Neural-network predictions (not first-principles results).

## NbHf on amorphous Al2O3
ML-r²SCAN results
remark: a learned potential made the glass; this method failed a lab check
effective gate work function φ_m,eff: 3.73 eV

## amorphous Ge₀.₈Si₀.₂O₁.₂₂N₀.₅₂/SiGe insulator-semiconductor interface
ML-r2SCAN with hybrid band edges results
remark: a learned potential made the glass; this method failed a lab check
conduction band offset of Ge₀.₈Si₀.₂O₁.₂₂N₀.₅₂ with respect to SiGe: 0.98 eV